Provenance: each value below was estimated by a machine-learned model emulating the named method, and none was calculated or measured. Some random noise has been added.

For the relaxed separation energy per unit area for a layer of Bi(0001) on a substrate of MoSi2(101) (molybdenum disilicide structure) with Cl at 9.7 atoms per nm² sandwiched between them (remark: this method has passed no lab check, and failed one on pairs that react), the ML-estimated r2SCAN+rVV10 value is 0.3 J/m2.
For reference, the ML-estimated HSE06 binding energy (separated minus paired, all defects neutral) for zinc-blende BAs containing interstitial Hf and one W atom in an interstitial position as nearest neighbours is 1.6 eV.
In the ML-estimated HSE06 description of a defect pair in InP (F-43m) with substitutional Se on the P site next to Cl occupying one P site, the pair binding energy (neutral charge states, negative if unbound) is 0.4 eV.
Based on ML-estimated HSE06, the defect binding energy (pair and separate parts all uncharged, positive means bound) for the nearest-neighbour pair of a single Al interstitial and H on the Si sublattice in SiGe, ordered as zinc blende (the real alloy is random) is estimated at 4.21 eV.
The binding energy (separated minus paired, all defects neutral) obtained with ML-estimated HSE06 for a defect pair in rock-salt MgO with interstitial Zr next to H occupying one O site is about 4.0 eV.
The ML-estimated HSE06 binding energy (drop in energy from two distant neutral defects to one neutral pair) for the Nb-on-B substitution and interstitial Pt in adjacent positions in the zinc-blende BAs lattice is 3.0 eV.
With ML-estimated r2SCAN, the relaxed work of separation (cost per unit area of detaching the film, with the impurity on the more favourable face) for a film of Ni(111) on BaF2(111) (fluorite structure) with O at an areal density of 6.1 nm^-2 at the interface (remark: not checked against measurements) is 0.4 J/m2.
The ML-estimated r2SCAN functional places the work of separation after relaxation for an interface holding Zr at a dose of 5.3e14 cm^-2 between Cd(0001) and CaO(110) (rock salt structure) (remark: not checked against measurements) at about 1.8 J/m2.
System: one Cr atom in an interstitial position at the junction of NbRh3 (relaxed from COD 1539040) and SiGe(001) (remark: an idealized interface); functional: ML-estimated r2SCAN; dopant segregation energy: -1.53 eV.
The ML-estimated HSE06 number for the pair binding strength (energy by which the neutral pair lies below its separate neutral constituents) of the nearest-neighbour configuration of a substitutional Ru atom and the Fe-on-Ge substitution in Ge (Fd-3m) is 0.6 eV.
When an extra Hf atom between lattice sites attached to the vacancy-centred Mg3V cluster in germanium (remark: all defects neutral) is treated with ML-estimated HSE06, the binding energy of the added interstitial is 2.2 eV.
Modelling a single Cl atom replacing Si and the H_i defect side by side in silicon with ML-estimated HSE06, one finds that the neutral binding energy (referenced to the two isolated neutral defects, positive if pairing is favoured) is 2.3 eV.
The value we adopt for the ML-estimated HSE06 pairing energy (isolated neutral defects minus neutral pair, positive if bound) of Ta at an interstitial site adjacent to interstitial Hf in 4H-SiC is 2.6 eV.
In ML-estimated HSE06, the sequential binding energy (energy with which the preformed neutral cluster holds one further neutral interstitial) associated with an extra Mn atom between lattice sites bound to a cluster of four N substituted next to a vacancy in Si is about 0.6 eV.
The pair dissociation energy (energy needed to split the neutral pair into isolated neutral defects) for a pair of adjacent defects in bulk hexagonal BN comprising one vanadium atom in an interstitial position and the Ni_i defect, according to ML-estimated HSE06, is 2.0 eV.
Modelling a single Zn atom replacing Si and substitutional Zr on the Si site on neighbouring sites in SiGe (F-43m) with ML-estimated HSE06, one finds that the defect-pair binding energy (all species neutral, positive for attraction) is about 0.37 eV.
